# Machine-learning estimates

ML-HSE06 run on GaIrSe3 in Pnma finished: high-frequency relative permittivity = 8.3
ML-HSE06 + SOC run on CdxMg1−xTe (x = 0.75)/In0.6875Al0.3125As0.125P0.875 heterostructure on a (001) GaAs0.3125Sb0.6875 substrate (remark: this method failed a lab check) finished: conduction band offset of In0.6875Al0.3125As0.125P0.875 with respect to Cd0.75Mg0.25Te = -0.30 eV